Surrogate-model predictions (not calculations):

[ML-DFT (r2SCAN)] Hf6 Ir16 Si13 Zr3 (C2): vibrational free energy (298 K) = -8 meV/atom
[ML-DFT (r2SCAN)] F16 K7 Na1 Nb8 O16 (P1): vibrational free energy (298 K) = 18 meV/atom
[ML-r2SCAN+rVV10] Ge1 O3 Se1 Zr1 (Pmn21): vibrational free energy (298 K) = 27 meV/atom
[ML-DFT (r2SCAN)] Ni3(CO3)2(OH)2 (C2/m): vibrational free energy (298 K) = 107 meV/atom
[ML-DFT (r2SCAN)] Ir2Co3Ge (P63/mmc): vibrational free energy (298 K) = -20 meV/atom
[ML-DFT (r2SCAN)] Cu1 Ge2 Y1 (P4/nmm): vibrational free energy (298 K) = -30 meV/atom
[ML-r2SCAN+rVV10] Ag4 Hf1 S4 (I-42m): vibrational free energy (298 K) = -45 meV/atom
[ML-DFT (r2SCAN)] Al1 Cu2 O6 P1 (Pnma): vibrational free energy (298 K) = 63 meV/atom
[ML-DFT (r2SCAN)] Br3 F21 Tl8 (Pm-3m): vibrational free energy (298 K) = -20 meV/atom
[ML-r2SCAN+rVV10] Se2 Te2 V1 W1 (P-6m2): vibrational free energy (298 K) = -22 meV/atom
[ML-r2SCAN+U] Ca2PdO4 (P4122): vibrational free energy (298 K) = 41 meV/atom
[ML-DFT (r2SCAN)] NaPdF6 (Pcc2): vibrational free energy (298 K) = 12 meV/atom
[ML-r2SCAN+rVV10] As1 Se1 Zr1 (P4/nmm): vibrational free energy (298 K) = -21 meV/atom
[ML-r2SCAN+rVV10] In2 Pu1 S4 (P4/n): vibrational free energy (298 K) = -29 meV/atom
[ML-DFT (r2SCAN)] Tl2Ge(ClO3)6 (R-3): vibrational free energy (298 K) = 43 meV/atom
[ML-DFT (r2SCAN)] Ga3 Hf12 N7 Zr2 (P-3): vibrational free energy (298 K) = 4 meV/atom
[ML-DFT (r2SCAN)] Al2 Pu1 Zn2 (I4/mmm): vibrational free energy (298 K) = -23 meV/atom
[ML-r2SCAN+U] MnScF4 (P21/c): vibrational free energy (298 K) = 10 meV/atom
[ML-DFT (r2SCAN)] Y9Al3Si2S22 (I213): vibrational free energy (298 K) = 2 meV/atom
[ML-r2SCAN+U+rVV10] Ac1 Br3 Rb1 (P-1): vibrational free energy (298 K) = -85 meV/atom
[ML-DFT (r2SCAN)] Nb6InSn (Pm-3): vibrational free energy (298 K) = -33 meV/atom
[ML-DFT (r2SCAN)] F6 Ga1 K1 Rb2 (R-3m): vibrational free energy (298 K) = -14 meV/atom
[ML-DFT (r2SCAN)] Ca1 Fr3 Ga10 H13 (Pm-3m): vibrational free energy (298 K) = 60 meV/atom
[ML-r2SCAN+U] As2 Ga1 O14 Sc1 Tl1 V2 (R3m): vibrational free energy (298 K) = 47 meV/atom